Machine-learning estimates for real and hypothetical materials (not simulated directly)

Calculations on the Pd-Pt compound Pd₃Pt (Pmmn) with ML-r2SCAN yield an interband part of Im ε(ω) at a photon energy of 5 eV of 4.73.
Calculations on Ti₁₀Al₅Cu₁₀Ni₆Pt₄Au₅ (P-4m2) with ML-r2SCAN yield an interband part of Im ε(ω) at a photon energy of 5 eV of 8.8.
Calculations on the Pt-Ga-In compound PtGa₂In (P6₃/mmc) with ML-r2SCAN yield an interband part of Im ε(ω) at a photon energy of 5 eV of 6.39.
With ML-r2SCAN, we obtain for the Zn-Cu-Ag-Au compound Zn₆Cu₂AgAu₃ (Fmmm) an interband part of Im ε(ω) at a photon energy of 5 eV of 4.03.
With ML-r²SCAN+rVV10, we obtain for Ho₆CSe₅ (C2/m) an interband part of Im ε(ω) at a photon energy of 5 eV of 7.81.
Calculations on Ca₃Nb₇Sb₆Pd₁₄ (P-6m2) with ML-r2SCAN yield an interband part of Im ε(ω) at a photon energy of 5 eV of 8.37.
Calculations on Y2Ru3Al (R-3m) with ML-r2SCAN yield an interband part of Im ε(ω) at a photon energy of 5 eV of 7.03.
Calculations on Hf5Co4Pd (P4/mmm) with ML-r2SCAN yield an interband part of Im ε(ω) at a photon energy of 5 eV of 11.6.
Calculations on the Sc-Co-Zn compound Sc₂CoZn (Fm-3m) with ML-r2SCAN yield an interband part of Im ε(ω) at a photon energy of 5 eV of 7.75.
Calculations on the Sr-Cd compound Sr₃Cd₂ (Cmmm) with ML-r2SCAN yield an interband part of Im ε(ω) at a photon energy of 5 eV of 2.55.
Calculations on Sc₈SbBi₃Se₄ (R-3m) with ML-r2SCAN yield an interband part of Im ε(ω) at a photon energy of 5 eV of 7.82.
Calculations on CuP₂As₃ (Imm2) with ML-r2SCAN yield an interband part of Im ε(ω) at a photon energy of 5 eV of 10.8.
Calculations on the platinum gallium silicide Pt₄GaSi₃ (Pm) with ML-r2SCAN yield an interband part of Im ε(ω) at a photon energy of 5 eV of 11.0.
Calculations on Ta4Mn2VCu2B8 (R3m) with ML-r2SCAN yield an interband part of Im ε(ω) at a photon energy of 5 eV of 10.6.
Calculations on La₂MgCr₂₇In₆Cu₄ (R-3m) with ML-r2SCAN yield an interband part of Im ε(ω) at a photon energy of 5 eV of 8.26.
Calculations on the cobalt nickel platinum germanide Co₂NiPtGe₄ (Pmm2) with ML-r2SCAN yield an interband part of Im ε(ω) at a photon energy of 5 eV of 13.3.
With ML-r2SCAN, we obtain for SrNp₇Zn₁₄In₂Ge₁₆ (C2) an interband part of Im ε(ω) at a photon energy of 5 eV of 8.8.
Calculations on the Ca-Zn-Fe-Sn compound CaZn₂Fe₂Sn₅ (P4₂/nnm) with ML-r2SCAN yield an interband part of Im ε(ω) at a photon energy of 5 eV of 6.86.
Calculations on the Mg-Co-Rh compound Mg₂CoRh₉ (P4/mmm) with ML-r2SCAN yield an interband part of Im ε(ω) at a photon energy of 5 eV of 4.99.
With ML-r2SCAN, we obtain for the Hf-Nb-Al compound HfNbAl (Imma) an interband part of Im ε(ω) at a photon energy of 5 eV of 8.27.
With ML-r2SCAN, we obtain for the magnesium niobium molybdenum sulfide MgNb₂Mo₆S₆ (P1) an interband part of Im ε(ω) at a photon energy of 5 eV of 11.1.
With ML-r2SCAN, we obtain for Tm3AlZn4C2S3 (Pmm2) an interband part of Im ε(ω) at a photon energy of 5 eV of 7.63.
With ML-r2SCAN, we obtain for the Y-Pt-Mg compound Y₅PtMg₄ (P4/mmm) an interband part of Im ε(ω) at a photon energy of 5 eV of 5.46.
Calculations on the Sc-Ag-Al compound Sc₂Ag₂Al (Ibam) with ML-r2SCAN yield an interband part of Im ε(ω) at a photon energy of 5 eV of 6.96.
With ML-r2SCAN, we obtain for GeSc₂Al₂ (P4/mbm) an interband part of Im ε(ω) at a photon energy of 5 eV of 10.3.
With ML-r2SCAN, we obtain for the lanthanum scandium silicide La₂ScSi (P2₁/m) an interband part of Im ε(ω) at a photon energy of 5 eV of 6.51.
With ML-r2SCAN, we obtain for the Mg-Zn-Cu-Pt compound Mg₄Zn₈Cu₂₁Pt₃ (I4₁/a) an interband part of Im ε(ω) at a photon energy of 5 eV of 5.28.
Calculations on OCuP (P-6m2) with ML-r2SCAN yield an interband part of Im ε(ω) at a photon energy of 5 eV of 3.44.
With ML-r2SCAN, we obtain for the V-W-Mo compound VWMo₁₄ (Cmmm) an interband part of Im ε(ω) at a photon energy of 5 eV of 20.2.
With ML-r2SCAN, we obtain for Ca3CuGe3 (C2/m) an interband part of Im ε(ω) at a photon energy of 5 eV of 6.84.
With ML-r2SCAN, we obtain for Sc₂MgSiC (P4/mmm) an interband part of Im ε(ω) at a photon energy of 5 eV of 7.58.
Calculations on the Sr-Hg-Bi compound Sr₂HgBi₄ (I4/mmm) with ML-r²SCAN+rVV10 yield an interband part of Im ε(ω) at a photon energy of 5 eV of 5.22.